These calculated values have been blurred a little, so none is exact.

In the approximate DFT (r2SCAN) description of Mg in W at 900 K, the GB segregation free energy is about -0.56 eV.
With approximate DFT (r2SCAN), the GB segregation free energy for Mn in the Al matrix (T = 900 K) is -0.20 eV.
The GB segregation free energy that approximate DFT (r2SCAN) assigns to Pt in the Ni matrix (T = 550 K) is about -0.26 eV.
Our approximate DFT (r2SCAN) estimate of the GB segregation free energy for Tl in the Pt matrix (T = 750 K) is -0.58 eV.
The GB segregation free energy obtained with approximate DFT (r2SCAN) for Rh in the Ir matrix (T = 800 K) is about -0.14 eV.
Going by approximate DFT (r2SCAN), the GB segregation free energy for Re in the Co matrix (T = 450 K) should be -0.4 eV.
In the approximate DFT (r2SCAN) description of Hf in the Au matrix (T = 850 K), the GB segregation free energy is 0.0 eV.
The approximate DFT (r2SCAN) functional places the GB segregation free energy for Ir in the Al matrix (T = 850 K) at -0.5 eV.
Using approximate DFT (r2SCAN), we find that the GB segregation free energy for Ru in the Cu matrix (T = 600 K) is -0.17 eV.
Here the GB segregation free energy for Sn in the Al matrix (T = 600 K) is given by approximate DFT (r2SCAN) as about -0.5 eV.
In the case of Te in the Co matrix (T = 800 K), the GB segregation free energy from approximate DFT (r2SCAN) is -1.03 eV.
The approximate DFT (r2SCAN) GB segregation free energy for S in W at 750 K is -2.94 eV.
When N in hcp Co at 700 K is treated with approximate DFT (r2SCAN), the GB segregation free energy is about -0.26 eV.
Applied to Ru in Rh at 550 K, approximate DFT (r2SCAN) gives the GB segregation free energy as about 0.05 eV.
The GB segregation free energy that approximate DFT (r2SCAN) assigns to Na in the Au matrix (T = 400 K) is about -0.2 eV.
If you need the GB segregation free energy for Sr in the Ru matrix (T = 400 K), approximate DFT (r2SCAN) gives -1.0 eV.
The approximate DFT (r2SCAN) result for the GB segregation free energy of S in the Co matrix (T = 700 K) is about -1.4 eV.
If approximate DFT (r2SCAN) is used for vanadium in the Ti matrix (T = 600 K), the resulting GB segregation free energy is -0.33 eV.
